Zr<sub>4</sub>In<sub>2</sub>Pt<sub>3</sub> (I4/mcm, no. 140), Pt–Zr antisite pair, charge: 0 by ML-r2SCAN => formation energy of a close antisite pair 2.21 eV
SrV2O4 (C2), Sr and V on each other's sites, charge: 0 by ML-r²SCAN+U => formation energy of a close antisite pair 3.18 eV
Cu<sub>2</sub>Au<sub>6</sub>Al (C2/m, no. 12), Au–Al antisite pair, charge: 0 by ML-r2SCAN => formation energy of a close antisite pair 0.37 eV
Sr<sub>6</sub>Ag<sub>3</sub>Au (P2<sub>1</sub>/m, no. 11), Ag–Au antisite pair, charge: 0 by ML-r2SCAN => formation energy of a close antisite pair -0.03 eV